Values estimated by a neural network:

When Gd4GeO8 [#62] is calculated with ML-r2SCAN shifted to the HSE06 gap, the optical absorption coefficient for vertical transitions at a wavelength of 589 nm is 0.0 per μm. When Al2TiO5 [C2/c] is calculated with ML-r2SCAN shifted to the HSE06 gap with spin–orbit coupling, the optical absorption coefficient for vertical transitions at a wavelength of 589 nm is 0.0 per μm. We ran ML-r2SCAN+rVV10 shifted to the HSE06 gap on SiMo2O8 [C2/m] and found that its optical absorption coefficient for vertical transitions at a wavelength of 589 nm is 0.0 per μm. When BiMnNa2F6 [#146] is calculated with ML-r2SCAN+U shifted to the HSE06 gap, the optical absorption coefficient for vertical transitions at a wavelength of 589 nm is 0.0 per μm. When CaSnTeO6 [P-31c] is calculated with ML-r2SCAN shifted to the HSE06 gap, the optical absorption coefficient for vertical transitions at a wavelength of 589 nm is 0.0 per μm. We ran ML-r2SCAN+rVV10 shifted to the HSE06 gap on CaBaSeS [#160] and found that its optical absorption coefficient for vertical transitions at a wavelength of 589 nm is 0.0 per μm. We ran ML-r2SCAN shifted to the HSE06 gap on Na2P2S6 [#12] and found that its optical absorption coefficient for vertical transitions at a wavelength of 589 nm is 0.0 per μm. When BiPtF7 [P21/c] is calculated with ML-r2SCAN shifted to the HSE06 gap, the optical absorption coefficient for vertical transitions at a wavelength of 589 nm is 0.0 per μm. We ran ML-r2SCAN+rVV10 shifted to the HSE06 gap on SbPF8 [#11] and found that its optical absorption coefficient for vertical transitions at a wavelength of 589 nm is 0.0 per μm. When Cs2GeI2Br4 [#139] is calculated with ML-r2SCAN+rVV10 shifted to the HSE06 gap, the optical absorption coefficient for vertical transitions at a wavelength of 589 nm is 5.5 per μm. When CaAg2TiSe4 [P21/c] is calculated with ML-r2SCAN shifted to the HSE06 gap, the optical absorption coefficient for vertical transitions at a wavelength of 589 nm is 0.7 per μm. When Sc2SrF8 [#12] is calculated with ML-r2SCAN shifted to the HSE06 gap, the optical absorption coefficient for vertical transitions at a wavelength of 589 nm is 0.0 per μm. We ran ML-r2SCAN shifted to the HSE06 gap on Sn2Pu2SrK2F14 [#9] and found that its optical absorption coefficient for vertical transitions at a wavelength of 589 nm is 0.0 per μm. We ran ML-r2SCAN+rVV10 shifted to the HSE06 gap on NiK4P2S8 [#15] and found that its optical absorption coefficient for vertical transitions at a wavelength of 589 nm is 0.0 per μm. When Na3IF2 [#164] is calculated with ML-r2SCAN+rVV10 shifted to the HSE06 gap, the optical absorption coefficient for vertical transitions at a wavelength of 589 nm is 0.0 per μm. When PtDyKO3 [#63] is calculated with ML-r2SCAN+U shifted to the HSE06 gap, the optical absorption coefficient for vertical transitions at a wavelength of 589 nm is 0.0 per μm. When Sr4Zr3SnO12 [P-1] is calculated with ML-r2SCAN shifted to the HSE06 gap, the optical absorption coefficient for vertical transitions at a wavelength of 589 nm is 0.0 per μm. When V2KTlCl8 [#148] is calculated with ML-r2SCAN+U+rVV10 shifted to the HSE06 gap, the optical absorption coefficient for vertical transitions at a wavelength of 589 nm is 0.0 per μm. When CeMo2O8 [#15] is calculated with ML-r2SCAN+rVV10 shifted to the HSE06 gap, the optical absorption coefficient for vertical transitions at a wavelength of 589 nm is 0.0 per μm. When PbBi2SnAg2S6 [#11] is calculated with ML-r2SCAN shifted to the HSE06 gap with spin–orbit coupling, the optical absorption coefficient for vertical transitions at a wavelength of 589 nm is 31.1 per μm. We ran ML-r2SCAN shifted to the HSE06 gap with spin–orbit coupling on CuSr2RbAt4 [#221] and found that its optical absorption coefficient for vertical transitions at a wavelength of 589 nm is 0.4 per μm. We ran ML-r2SCAN+rVV10 shifted to the HSE06 gap on ZnH33C24Br2N9 [#143] and found that its optical absorption coefficient for vertical transitions at a wavelength of 589 nm is 0.0 per μm. When Li2B4O7 [#2] is calculated with ML-r2SCAN shifted to the HSE06 gap, the optical absorption coefficient for vertical transitions at a wavelength of 589 nm is 0.0 per μm. We ran ML-r2SCAN+U shifted to the HSE06 gap on CeAs5O14 [#1] and found that its optical absorption coefficient for vertical transitions at a wavelength of 589 nm is 0.0 per μm. When Ta3H15C14Se4O6 [R3m] is calculated with ML-r2SCAN+rVV10 shifted to the HSE06 gap, the optical absorption coefficient for vertical transitions at a wavelength of 589 nm is 0.0 per μm. We ran ML-r2SCAN+rVV10 shifted to the HSE06 gap on Li10Po3S2 [#36] and found that its optical absorption coefficient for vertical transitions at a wavelength of 589 nm is 0.0 per μm. We ran ML-r2SCAN+rVV10 shifted to the HSE06 gap on YCe2K3O6 [#12] and found that its optical absorption coefficient for vertical transitions at a wavelength of 589 nm is 0.0 per μm. We ran ML-r2SCAN+U shifted to the HSE06 gap on Mg2Ra2KF9 [#160] and found that its optical absorption coefficient for vertical transitions at a wavelength of 589 nm is 0.0 per μm. When Sr2BiMnS5 [Cmc21] is calculated with ML-r2SCAN shifted to the HSE06 gap, the optical absorption coefficient for vertical transitions at a wavelength of 589 nm is 9.6 per μm. We ran ML-r2SCAN+rVV10 shifted to the HSE06 gap on SnLu2Rb4Cs2Cl14 [#225] and found that its optical absorption coefficient for vertical transitions at a wavelength of 589 nm is 0.0 per μm. When AmBr2Cl [#63] is calculated with ML-r2SCAN+rVV10 shifted to the HSE06 gap, the optical absorption coefficient for vertical transitions at a wavelength of 589 nm is 0.0 per μm. When CsAt2 [#139] is calculated with ML-r2SCAN+rVV10 shifted to the HSE06 gap, the optical absorption coefficient for vertical transitions at a wavelength of 589 nm is 22.5 per μm.